Surrogate-model predictions

estimated HSE06 predicts that an oxygen interstitial beside a K_Hf substitution in monoclinic HfO2 has a binding energy (positive if they attract) (K_Hf(-3) + O_i(0) → K_Hf–O_i(-3)) of 0.96 eV.